Within ML-r2SCAN meta-GGA, KLi7La7CuTe15 [P21] is found to have a splitting of the top two valence bands of 0.007 eV. Within ML-r2SCAN meta-GGA, cubic CdSc2O4 [Fd-3m] is found to have a splitting of the top two valence bands of 0.000 eV. Within ML-r2SCAN meta-GGA, monoclinic SrCa3SnN4 [Cm] is found to have a splitting of the top two valence bands of 0.100 eV. monoclinic PbMgV2O8 [C2/m] was studied in ML-r2SCAN meta-GGA, where its splitting of the top two valence bands equals 0.258 eV. Within ML-r2SCAN meta-GGA, rhombohedral Dy4Ge3S12 [R3c] is found to have a splitting of the top two valence bands of 0.002 eV. Within ML-r2SCAN+rVV10, tetragonal Ba5Te4S [I4/mmm] is found to have a splitting of the top two valence bands of 0.000 eV. tetragonal CsCl2 [I4/mmm] was studied in ML-r2SCAN+rVV10, where its splitting of the top two valence bands equals 0.008 eV. KBiCaO4 [Imma] was studied in ML-r2SCAN meta-GGA, where its splitting of the top two valence bands equals 0.009 eV. tetragonal KBa2Fe2S7 [I4/mcm] was studied in ML-r2SCAN+rVV10, where its splitting of the top two valence bands equals 0.030 eV. Within ML-r2SCAN+rVV10, orthorhombic Rb2NaLi3P2 [Pmmn] is found to have a splitting of the top two valence bands of 0.009 eV. monoclinic Ba(NH2)2 [P2_1/c] was studied in ML-r2SCAN meta-GGA, where its splitting of the top two valence bands equals 0.003 eV. rhombohedral RhNb3(VO4)6 [R3] was studied in ML-r2SCAN meta-GGA, where its splitting of the top two valence bands equals 0.012 eV.